Task: estimate the ML-DFT-r2SCAN result for Ti2SnPb2O10 [R-3m] (at 300 K).
Answer: monoisotopic lattice thermal conductivity 5.8 W/(m K)

Q: What does ML-DFT-r2SCAN give for IrSi₃P₃ [P2₁, no. 4] (calculated at 300 K)?
A: The monoisotopic lattice thermal conductivity is 30.2 W/(m K).

Task: estimate the ML-DFT-r2SCAN result for CdBe₃Mg₈S₁₂ [Cmc2₁, no. 36].
Answer: average lattice thermal conductivity κL at 300 K without isotope scattering (Boltzmann transport equation, r2SCAN) 8.2 W/(m K)

Q: What does ML-DFT-r2SCAN give for MoSn₄Sc₃F₂₄ [P1̄, no. 2] (calculated at 300 K)?
A: The monoisotopic lattice thermal conductivity is 0.95 W/(m K).

Task: estimate the ML-r²SCAN+rVV10 result for K₂CsBAs₂ [C2/c, no. 15] (calculated at 300 K).
Answer: monoisotopic lattice thermal conductivity 0.61 W/(m K)

Q: What does ML-DFT-r2SCAN give for ScMoO4F [P21/c] (at 300 K)?
A: The monoisotopic lattice thermal conductivity is 3.09 W/(m K).

Task: estimate the ML-DFT-r2SCAN result for HfZrNi2Sb2 [R3m] (at 300 K).
Answer: monoisotopic lattice thermal conductivity 11.7 W/(m K)

Task: estimate the ML-DFT-r2SCAN result for Sr₃As₄O₉ [R3m, no. 160] (temperature: 300).
Answer: average lattice thermal conductivity κL at 300 K without isotope scattering (Boltzmann transport equation, r2SCAN) 0.91 W/(m K)

Task: estimate the ML-DFT-r2SCAN result for Ti₂Ba₂Ge₃O₁₂ [P2₁2₁2₁, no. 19] (temperature: 300).
Answer: average lattice thermal conductivity κL at 300 K without isotope scattering (Boltzmann transport equation, r2SCAN) 1.56 W/(m K)

Task: estimate the ML-DFT-r2SCAN result for Ga11O15N [P1].
Answer: average lattice thermal conductivity κL at 300 K without isotope scattering (Boltzmann transport equation, r2SCAN) 11.7 W/(m K)

Task: estimate the ML-DFT-r2SCAN result for V₆Cs₈O₁₉ [I4/m, no. 87] (calculated at 300 K).
Answer: monoisotopic lattice thermal conductivity 0.47 W/(m K)

Q: What does ML-r²SCAN+rVV10 give for ordered SrGeTe₁.₈Se₀.₂ [P3₂21, no. 154] (calculated at 300 K)?
A: The monoisotopic lattice thermal conductivity is 0.62 W/(m K).

Q: What does ML-r²SCAN+U give for Ni4TiMnO8 [F-43m] (at 300 K)?
A: The monoisotopic lattice thermal conductivity is 23.4 W/(m K).

Q: What does ML-r²SCAN+rVV10 give for SnMgCu₂Te₄ [I4̄, no. 82] (temperature: 300)?
A: The average lattice thermal conductivity κL at 300 K without isotope scattering (Boltzmann transport equation, r2SCAN) is 6.3 W/(m K).

Q: What does ML-DFT-r2SCAN give for SnZn₈Hf₃O₁₆ [Pnma, no. 62] (calculated at 300 K)?
A: The monoisotopic lattice thermal conductivity is 3.3 W/(m K).

Q: What does ML-r²SCAN+U give for Y6Be2Zn4O15 [P-1] (at 300 K)?
A: The monoisotopic lattice thermal conductivity is 3.3 W/(m K).

Q: What does ML-r²SCAN+rVV10 give for Ge4TeSe4S3 [P-1] (temperature: 300)?
A: The average lattice thermal conductivity κL at 300 K without isotope scattering (Boltzmann transport equation, r2SCAN) is 1.83 W/(m K).

Task: estimate the ML-DFT-r2SCAN result for HgBa₂Se₃ [Pnma, no. 62] (temperature: 300).
Answer: average lattice thermal conductivity κL at 300 K without isotope scattering (Boltzmann transport equation, r2SCAN) 0.81 W/(m K)

Task: estimate the ML-r²SCAN+rVV10 result for Cr(BrO4)2 [R-3] (at 300 K).
Answer: monoisotopic lattice thermal conductivity 2.09 W/(m K)

Q: What does ML-r²SCAN+D4 give for germanium selenide [Pnma, no. 62]?
A: The average lattice thermal conductivity κL at 300 K without isotope scattering (Boltzmann transport equation, r2SCAN) is 4.4 W/(m K).

Q: What does ML-r²SCAN+U give for Ca8Fe2Ru2O13 [C2/m] (at 300 K)?
A: The monoisotopic lattice thermal conductivity is 5.6 W/(m K).

Q: What does ML-DFT-r2SCAN give for KBa2O3 [R-3m]?
A: The average lattice thermal conductivity κL at 300 K without isotope scattering (Boltzmann transport equation, r2SCAN) is 1.99 W/(m K).

Q: What does ML-r²SCAN+U+rVV10 give for vanadium(II) chloride [P3̄m1, no. 164] (calculated at 300 K)?
A: The monoisotopic lattice thermal conductivity is 14.4 W/(m K).

Task: estimate the ML-DFT-r2SCAN result for V₂Np₂RbF₁₅ [Pbcn, no. 60] (calculated at 300 K).
Answer: monoisotopic lattice thermal conductivity 1.14 W/(m K)

Task: estimate the ML-r²SCAN+rVV10 result for Mo₂Hf₂Ba₃Se₁₀S [P2₁, no. 4] (temperature: 300).
Answer: average lattice thermal conductivity κL at 300 K without isotope scattering (Boltzmann transport equation, r2SCAN) 0.95 W/(m K)

Q: What does ML-DFT-r2SCAN give for ThCu₂RaS₄ [P2₁, no. 4] (temperature: 300)?
A: The average lattice thermal conductivity κL at 300 K without isotope scattering (Boltzmann transport equation, r2SCAN) is 1.02 W/(m K).

Task: estimate the ML-r²SCAN+U result for MgCaAs₂O₇ [P2₁/m, no. 11] (calculated at 300 K).
Answer: monoisotopic lattice thermal conductivity 2.49 W/(m K)

Task: estimate the ML-DFT-r2SCAN result for BaSi₆N₈ [Imm2, no. 44].
Answer: average lattice thermal conductivity κL at 300 K without isotope scattering (Boltzmann transport equation, r2SCAN) 23.9 W/(m K)

Q: What does ML-r²SCAN+rVV10 give for SbZn₂GaS₄ [I4̄2m, no. 121]?
A: The average lattice thermal conductivity κL at 300 K without isotope scattering (Boltzmann transport equation, r2SCAN) is 6.4 W/(m K).

Q: What does ML-r²SCAN+rVV10 give for PaCaTl₂Te₄ [P2/m, no. 10] (calculated at 300 K)?
A: The monoisotopic lattice thermal conductivity is 1.00 W/(m K).

Q: What does ML-DFT-r2SCAN give for SrIn2O4 [Pnma] (at 300 K)?
A: The monoisotopic lattice thermal conductivity is 7.2 W/(m K).

Q: What does ML-DFT-r2SCAN give for SnGa₂Zn₅Sb₂Te₅ [P3̄m1, no. 164]?
A: The average lattice thermal conductivity κL at 300 K without isotope scattering (Boltzmann transport equation, r2SCAN) is 5.6 W/(m K).